Output of a DFT surrogate for possibly hypothetical materials (not calculations).

BL BiCl$_3$
functional: ML-r²SCAN+rVV10
remark: this method failed a lab check
interlayer separation energy: 0.192 J/m^2

BL V$_4$Co$_2$PdSi$_{12}$
functional: ML-r²SCAN+rVV10
remark: this method failed a lab check
interlayer separation energy: 0.444 J/m^2

BL AlGeSe
functional: ML-r²SCAN+rVV10
remark: this method failed a lab check
interlayer separation energy: 0.241 J/m^2

BL ZnSe
functional: ML-r²SCAN+rVV10
remark: this method failed a lab check
interlayer separation energy: 0.321 J/m^2

BL InSbSe$_4$
functional: ML-r²SCAN+rVV10
remark: this method failed a lab check
interlayer separation energy: 0.281 J/m^2

BL CuBr(OH)
functional: ML-r²SCAN+rVV10
remark: this method failed a lab check
interlayer separation energy: 0.389 J/m^2

bilayer Ni2PTe2
functional: ML-r²SCAN+rVV10
remark: this method failed a lab check
interlayer separation energy: 0.361 J/m^2

BL Ca$_2$CuO$_2$Cl$_2$
functional: ML-r²SCAN+rVV10
remark: this method failed a lab check
interlayer separation energy: 0.308 J/m^2

BL Sr$_2$CuO$_2$Br$_2$
functional: ML-r²SCAN+rVV10
remark: this method failed a lab check
interlayer separation energy: 0.297 J/m^2

bilayer SnSb2Te4
functional: ML-r²SCAN+rVV10
remark: this method failed a lab check
interlayer separation energy: 0.326 J/m^2

BL MnITe$_3$
functional: ML-r²SCAN+rVV10
remark: this method failed a lab check
interlayer separation energy: 0.317 J/m^2

BL NbSe$_4$I
functional: ML-r²SCAN+rVV10
remark: this method failed a lab check
interlayer separation energy: 0.269 J/m^2

BL Fe$_2$SbTe$_2$
functional: ML-r²SCAN+rVV10
remark: this method failed a lab check
interlayer separation energy: 0.382 J/m^2

BL AsOSb
functional: ML-r²SCAN+rVV10
remark: this method failed a lab check
interlayer separation energy: 0.328 J/m^2

BL LiCrP$_2$Se$_6$
functional: ML-r²SCAN+rVV10
remark: this method failed a lab check
interlayer separation energy: 0.250 J/m^2

BL ScCl$_3$
functional: ML-r²SCAN+rVV10
remark: this method failed a lab check
interlayer separation energy: 0.162 J/m^2

bilayer HfS5
functional: ML-r²SCAN+rVV10
remark: this method failed a lab check
interlayer separation energy: 0.278 J/m^2

BL CuSe$_2$I
functional: ML-r²SCAN+rVV10
remark: this method failed a lab check
interlayer separation energy: 0.277 J/m^2

BL MoCu$_2$Se$_4$
functional: ML-r²SCAN+rVV10
remark: this method failed a lab check
interlayer separation energy: 0.316 J/m^2

BL CrF$_4$
functional: ML-r²SCAN+rVV10
remark: this method failed a lab check
interlayer separation energy: 0.270 J/m^2

bilayer BaAsO3
functional: ML-r²SCAN+rVV10
remark: this method failed a lab check
interlayer separation energy: 0.297 J/m^2

BL LuBiTe$_3$
functional: ML-r²SCAN+rVV10
remark: this method failed a lab check
interlayer separation energy: 0.283 J/m^2

BL CaVS$_3$
functional: ML-r²SCAN+rVV10
remark: this method failed a lab check
interlayer separation energy: 0.375 J/m^2

BL Ni$_2$GaSe$_2$
functional: ML-r²SCAN+rVV10
remark: this method failed a lab check
interlayer separation energy: 0.390 J/m^2

BL CdBr(OH)
functional: ML-r²SCAN+rVV10
remark: this method failed a lab check
interlayer separation energy: 0.279 J/m^2

bilayer OsSe
functional: ML-r²SCAN+rVV10
remark: this method failed a lab check
interlayer separation energy: 0.426 J/m^2

BL CoNiS$_4$
functional: ML-r²SCAN+rVV10
remark: this method failed a lab check
interlayer separation energy: 0.791 J/m^2

bilayer LiNH3Cl
functional: ML-r²SCAN+rVV10
remark: this method failed a lab check
interlayer separation energy: 0.358 J/m^2

BL SnHf
functional: ML-r²SCAN+rVV10
remark: this method failed a lab check
interlayer separation energy: 0.407 J/m^2

BL As$_2$S$_3$
functional: ML-r²SCAN+rVV10
remark: this method failed a lab check
interlayer separation energy: 0.261 J/m^2

BL AuOCl
functional: ML-r²SCAN+rVV10
remark: this method failed a lab check
interlayer separation energy: 0.257 J/m^2

BL Ni$_2$SbS$_2$
functional: ML-r²SCAN+rVV10
remark: this method failed a lab check
interlayer separation energy: 0.500 J/m^2